Compound	Symmetry	System	Theory	Remark	Result
La7PBr12	R-3	-	ML-r2SCAN+rVV10	-	lowest Drude plasma frequency 0.42 eV
Ga8Mn4La	I4/mmm	-	ML-r2SCAN	-	solar-weighted absorptance of an optically thick sample 39.6 %
Zn2SiTe4	I-42m	at T = 300 K	ML-r2SCAN+rVV10	-	phonon frequency below which 90% of the heat is carried 64.3 cm^-1
Ti2ON2	P1	O self-interstitial (O(i)), Δμ at the growth limit of lowest defect ΔHf	ML-r2SCAN with HSE06 band edges	further charges may be stable	defect formation energy at the valence band maximum (q = +1) 2.52 eV
TaBa3As3O	Aea2	-	ML-r2SCAN+rVV10	-	vibrational Helmholtz energy A_vib at 50 K 27.1 meV atom⁻¹
In4SbAs3	P-43m	(210) surface	ML-r2SCAN+rVV10	-	predicted band gap at the surface 0.00 eV
Mg6SeS5	C2/m	Cr on Mg's site, in the growth that favours it most	ML-r2SCAN with HSE06 band edges	further charges may be stable	defect formation energy at the valence band maximum (q = +2) -1.79 eV
SrHg2Sn2	C2/m	-	ML-r2SCAN	-	imaginary dielectric function ε2 (interband only) at 3 eV 15.9
CuCrHf	P4/nmm	-	ML-r2SCAN	-	universal elastic anisotropy index 0.251
CoZn2Rh2La	P4/mmm	-	ML-r2SCAN	-	resistivity × MFP along the best axis 18.2 ×10⁻¹⁶ Ω m²
Ni27WSi26	Pm-3m	-	ML-r2SCAN	-	magnetization 0.025 T
GaCuY4	C2/c	-	ML-r2SCAN	-	resistivity × MFP along the best axis 20.7 ×10⁻¹⁶ Ω m²